A fitted model's guesses for materials that may not exist (not first-principles results)

compound, space group, case, theory, remark, result
TaN (11-20) (P-6m2)/tetragonal Cu2ZnGeS4 (110) stack, -, -, ML-r2SCAN+rVV10 with HSE06 band edges, this method failed a lab check, electron Schottky barrier 0.70 eV
cubic RhNbGe, "F-43m, No. 216", -, ML-HSE06 hybrid DFT, -, estimated energy gap 1.13 eV
amorphous Cu52Ta39Li9 oxide, -, -, ML-r2SCAN+rVV10, a learned potential made the glass, energy of formation ΔE_f -2.27 eV atom⁻¹
orthorhombic In6PdY, "Pmm2, No. 25", -, ML-r2SCAN meta-GGA, -, plasma energy ħω_p 4.47 eV
Ba3ScSb3, P21/c, (010) surface, ML-r2SCAN+rVV10, -, ionisation energy 3.47 eV
rhombohedral Bi, "R-3m, No. 166", dilute La solute, ML-r2SCAN+rVV10, -, solution energy relative to the elemental solute -1.31 eV
orthorhombic Ti9TaAsC8, "Cmc2_1, No. 36", -, ML-r2SCAN meta-GGA, -, heat of formation -0.93 eV atom⁻¹
YAl4Fe2, P63/mmc, -, ML-r2SCAN meta-GGA, -, plasma energy ħω_p 2.50 eV
orthorhombic ZnCu2Ge2As2O12, "Pnn2, No. 34", -, ML-r2SCAN+U, -, shear modulus 63 GPa
amorphous Ti15.9Al12.5Si9.4O47.9N14.3, -, -, ML-r2SCAN meta-GGA, a learned potential made the glass, per-atom formation energy -2.55 eV atom⁻¹
Ga24GeSi5O48, P2/m, (101) surface, ML-r2SCAN meta-GGA, -, ionisation energy 8.10 eV
monoclinic Ru2SbTe3 (101) surface, "Pm, No. 6", -, ML-r2SCAN+rVV10, -, surface energy γ 1.02 J/m^2